Rough figures, taken from calculations and perturbed at random

BAs [F-43m], interstitial silver diffusion, zinc-blende, charge +1 by approximate r2SCAN -> energy barrier for diffusion (excluding formation) (in all three dimensions) 1.54 eV